Estimates for ideal, clean interfaces

Pb(001) on SnO(001) (litharge structure); surrogate r2SCAN+rVV10 (remark: this method failed a lab check: a work of adhesion's change between two substrates); work of separation 0.32 J/m²
P4/mmm PdHg(101) on Fd-3m Mg2GeO4(111); surrogate r2SCAN+rVV10 (remark: this method failed a lab check: work of separation); work of separation 1.37 J/m²
Pm-3m LaPd3(100) on Fm-3m PbSe(100); surrogate r2SCAN+rVV10 (remark: this method failed a lab check: work of separation); work of separation 1.71 J/m²
I4/m Ba₂CaWO₆(101) covered by P3₁21 BaZnO₂(0001); surrogate r2SCAN+rVV10; work of separation 1.78 J/m²
Fm3̄m LaBi(100) covered by P6₃/m Nb₃Se₄(101̄0); surrogate r2SCAN+rVV10; work of separation 1.12 J/m²
Pnma CaZrO₃(001) covered by P6₃/mcm Sc₅Ge₃(101̄0); surrogate r2SCAN+rVV10 (remark: this method failed a lab check: work of separation); work of separation 2.16 J/m²
F-43m GaP(110) on Ia-3 Dy2O3(110); surrogate r2SCAN+rVV10; work of separation 1.41 J/m²
P3̄m1 Sm₂O₂Se(011̄1) covered by P6₃/mmc RhTe(101̄0); surrogate r2SCAN+rVV10 (remark: this method failed a lab check: work of separation); work of separation 0.35 J/m²
P4₁2₁2 Ti₅Si₄(001) covered by Im3̄m Nb(100); surrogate r2SCAN+rVV10; work of separation 4.31 J/m²
P63/mmc Tl(10-10) on Fm-3m ScAs(100); surrogate r2SCAN+rVV10; work of separation 0.76 J/m²
Fm3̄m Ir(100) covered by P6₃/mmc Pt₂Si₃(101̄0); surrogate r2SCAN+rVV10; work of separation 4.4 J/m²
Pm3̄n V₃Ge(100) covered by Cmc2₁ WP₂(010); surrogate r2SCAN+rVV10; work of separation 3.18 J/m²